A fitted model's guesses for possibly hypothetical materials (not simulated directly):

With ML-r²SCAN+rVV10, we obtain for C4H10CuN12 (P2_1/c, No. 14) an electron effective mass m* of 22.7 m_e. With ML-r²SCAN+rVV10, we obtain for NH4Zn(NH3)Cl3·NH3 (P2_12_12_1, No. 19) an electron effective mass m* of 0.47 m_e. Calculations on CsRbGeS3 (Cmmm) with ML-r²SCAN+rVV10 yield an electron effective mass m* of 1.01 m_e. With ML-r²SCAN, we obtain for Co2TiZrSb2 (Pm, No. 6) an electron effective mass m* of 1.81 m_e. Calculations on RbGeH2 (C2, No. 5) with ML-r²SCAN+rVV10 yield an electron effective mass m* of 0.51 m_e. With ML-r²SCAN, we obtain for Hf3LaN5 (P2_12_12_1, No. 19) an electron effective mass m* of 0.82 m_e. Calculations on C37H28O4 (I-4, No. 82) with ML-r²SCAN+rVV10 yield an electron effective mass m* of 8.8 m_e. With ML-r²SCAN+rVV10, we obtain for RuPdCl6 (C2/m, No. 12) an electron effective mass m* of 5.0 m_e. Calculations on Zn5Cd2Cl12 (P1, No. 1) with ML-r²SCAN+rVV10 yield an electron effective mass m* of 0.60 m_e. With ML-r²SCAN, we obtain for Al6K6Sb4As2O21 (P2_1, No. 4) an electron effective mass m* of 1.54 m_e. Calculations on BaNaAsSe3 (P-3, No. 147) with ML-r²SCAN yield an electron effective mass m* of 0.98 m_e. Calculations on Bi2Be3MgBaTe8 (C2/m, No. 12) with ML-r²SCAN+rVV10 yield an electron effective mass m* of 0.41 m_e. Calculations on YbSbO3 (P31m) with ML-r²SCAN yield an electron effective mass m* of 37 m_e. Calculations on LiCdSn2SI9 (P21/m) with ML-r²SCAN+rVV10 yield an electron effective mass m* of 0.68 m_e. Calculations on Ru2CdTl6FrF17 (P2_1, No. 4) with ML-r²SCAN yield an electron effective mass m* of 29 m_e. Calculations on Tl2HgI4 (P-42m) with ML-r²SCAN+rVV10 yield an electron effective mass m* of 0.47 m_e. With ML-r²SCAN, we obtain for LiB6C (Amm2, No. 38) an electron effective mass m* of 0.42 m_e. Calculations on Cu2MgSiTe4 (Pmn21) with ML-r²SCAN+rVV10 yield an electron effective mass m* of 0.51 m_e. Calculations on Tl2MnLaSr2O10 (P1, No. 1) with ML-r²SCAN yield an electron effective mass m* of 1.84 m_e. Calculations on Ga5P3Se3 (Pmm2, No. 25) with ML-r²SCAN yield an electron effective mass m* of 0.225 m_e. Calculations on W2GaCuO8 (C2/c, No. 15) with ML-r²SCAN yield an electron effective mass m* of 2.00 m_e. With ML-r²SCAN+U, we obtain for V2Co2Zn2O9 (P-3c1, No. 165) an electron effective mass m* of 4.2 m_e. With ML-r²SCAN+rVV10, we obtain for CoNiP2S6 (C2, No. 5) an electron effective mass m* of 13.1 m_e. With ML-r²SCAN+U, we obtain for CsCoI4·2H2O (C2/c, No. 15) an electron effective mass m* of 7.4 m_e. With ML-r²SCAN+U, we obtain for Fe6In7GaO21 (P21/m) an electron effective mass m* of 0.52 m_e. Calculations on BaPdF6 (barium hexafluoropalladate) (R-3m, No. 166) with ML-r²SCAN yield an electron effective mass m* of 2.63 m_e. Calculations on ThLi3KO4 (Pnma, No. 62) with ML-r²SCAN+U yield an electron effective mass m* of 1.02 m_e. Calculations on GaPdNiF6 (C2/c, No. 15) with ML-r²SCAN+U yield an electron effective mass m* of 8.3 m_e. With ML-r²SCAN+U, we obtain for CsCdPO4·6H2O (F-43m, No. 216) an electron effective mass m* of 0.48 m_e. With ML-r²SCAN+U, we obtain for MgCd3Ni4I12Br4 (P-1) an electron effective mass m* of 7.0 m_e. Calculations on InNiTlI6 (P-1, No. 2) with ML-r²SCAN+U+rVV10 yield an electron effective mass m* of 4.9 m_e. Calculations on Na2CrMoO4 (P2/m) with ML-r²SCAN+U yield an electron effective mass m* of 1.83 m_e.